# Approximate values from a learned model for materials that may not exist

Calculations on Sc6TeO12 (R-3) with ML-r2SCAN shifted to the HSE06 gap yield an ordinary-ray index of refraction at a wavelength of 589 nm of 2.03.
With ML-r2SCAN+rVV10 shifted to the HSE06 gap, we obtain for SrNpBr6 (P3m1) an ordinary-ray index of refraction at a wavelength of 589 nm of 1.90.
Calculations on W3MoSe2O6 (P-6m2, no. 187) with ML-r2SCAN+rVV10 shifted to the HSE06 gap yield an ordinary-ray index of refraction at a wavelength of 589 nm of 4.01.
With ML-r2SCAN shifted to the HSE06 gap, we obtain for ZnF (I41/amd) an ordinary-ray index of refraction at a wavelength of 589 nm of 2.08.
With ML-r2SCAN+rVV10 shifted to the HSE06 gap, we obtain for Tc3Br8 (P-3m1) an ordinary-ray index of refraction at a wavelength of 589 nm of 2.80.
Calculations on Bi2SnS4 (R-3m, no. 166) with ML-r2SCAN shifted to the HSE06 gap with spin–orbit coupling yield an ordinary-ray index of refraction at a wavelength of 589 nm of 4.52.
Calculations on CsCa2Bi2IO9 (R3, no. 146) with ML-r2SCAN shifted to the HSE06 gap yield an ordinary-ray index of refraction at a wavelength of 589 nm of 2.09.
Calculations on Ca2CoO3 (P-3m1, no. 164) with ML-r2SCAN+U shifted to the HSE06 gap yield an ordinary-ray index of refraction at a wavelength of 589 nm of 1.97.
With ML-r2SCAN shifted to the HSE06 gap, we obtain for RbLaO2 (R-3m, no. 166) an ordinary-ray index of refraction at a wavelength of 589 nm of 1.90.
Calculations on FrRb2PdF5 (P4/mbm, no. 127) with ML-r2SCAN shifted to the HSE06 gap yield an ordinary-ray index of refraction at a wavelength of 589 nm of 1.56.
With ML-r2SCAN shifted to the HSE06 gap, we obtain for NiMg(CO3)2 (R-3, no. 148) an ordinary-ray index of refraction at a wavelength of 589 nm of 1.81.
With ML-r2SCAN+U+rVV10 shifted to the HSE06 gap, we obtain for CrIrBr6 (P-31c, no. 163) an ordinary-ray index of refraction at a wavelength of 589 nm of 2.59.
With ML-r2SCAN shifted to the HSE06 gap, we obtain for CaRu2O6 (P42/mnm) an ordinary-ray index of refraction at a wavelength of 589 nm of 4.23.
Calculations on CuInSiS4 (I-4) with ML-r2SCAN+rVV10 shifted to the HSE06 gap yield an ordinary-ray index of refraction at a wavelength of 589 nm of 2.60.
Calculations on ScBi7Te4S8 (R3m) with ML-r2SCAN shifted to the HSE06 gap yield an ordinary-ray index of refraction at a wavelength of 589 nm of 5.40.
With ML-r2SCAN shifted to the HSE06 gap, we obtain for BaPd(BO3)2 (R-3, no. 148) an ordinary-ray index of refraction at a wavelength of 589 nm of 2.44.
With ML-r2SCAN+rVV10 shifted to the HSE06 gap, we obtain for K3RbLa4Tl8Cl24 (P63/m) an ordinary-ray index of refraction at a wavelength of 589 nm of 1.91.
Calculations on Cs2MnCl4 (I4/mmm, no. 139) with ML-r2SCAN+rVV10 shifted to the HSE06 gap yield an ordinary-ray index of refraction at a wavelength of 589 nm of 1.72.
Calculations on NiPdRh2O6 (R3, no. 146) with ML-r2SCAN+U shifted to the HSE06 gap yield an ordinary-ray index of refraction at a wavelength of 589 nm of 4.07.
With ML-r2SCAN shifted to the HSE06 gap, we obtain for Cs3RaMg2H15Os2 (P63/mmc) an ordinary-ray index of refraction at a wavelength of 589 nm of 1.90.
Calculations on Rb3Bi2Cl9 (P-3m1, no. 164) with ML-r2SCAN shifted to the HSE06 gap with spin–orbit coupling yield an ordinary-ray index of refraction at a wavelength of 589 nm of 2.04.
With ML-r2SCAN shifted to the HSE06 gap, we obtain for PbCeSb2O8 (I-4m2) an ordinary-ray index of refraction at a wavelength of 589 nm of 2.51.
Calculations on RbYSeS (P6_3mc, no. 186) with ML-r2SCAN+rVV10 shifted to the HSE06 gap yield an ordinary-ray index of refraction at a wavelength of 589 nm of 2.34.
With ML-r2SCAN+U+rVV10 shifted to the HSE06 gap, we obtain for FeSeBr6 (P-31c, no. 163) an ordinary-ray index of refraction at a wavelength of 589 nm of 2.98.
With ML-r2SCAN shifted to the HSE06 gap, we obtain for InBH4 (P4_2/nmc, no. 137) an ordinary-ray index of refraction at a wavelength of 589 nm of 2.08.
With ML-r2SCAN shifted to the HSE06 gap, we obtain for Ag2Cu2TiS4 (I-42m, no. 121) an ordinary-ray index of refraction at a wavelength of 589 nm of 2.92.
With ML-r2SCAN shifted to the HSE06 gap, we obtain for Nb3Si(AsO4)6 (R3) an ordinary-ray index of refraction at a wavelength of 589 nm of 1.77.
With ML-r2SCAN+rVV10 shifted to the HSE06 gap, we obtain for Cs2RbYTiS5 (R-3m) an ordinary-ray index of refraction at a wavelength of 589 nm of 2.64.
Calculations on MgAs2Se4 (R-3m) with ML-r2SCAN+rVV10 shifted to the HSE06 gap yield an ordinary-ray index of refraction at a wavelength of 589 nm of 5.69.
With ML-r2SCAN shifted to the HSE06 gap, we obtain for Na9Al9IrPt2O24 (P63/mmc) an ordinary-ray index of refraction at a wavelength of 589 nm of 1.90.
Calculations on Ca2TeBr2 (R-3m, no. 166) with ML-r2SCAN+rVV10 shifted to the HSE06 gap yield an ordinary-ray index of refraction at a wavelength of 589 nm of 2.13.
With ML-r2SCAN+rVV10 shifted to the HSE06 gap, we obtain for W3S4Se2 (P3m1) an ordinary-ray index of refraction at a wavelength of 589 nm of 4.39.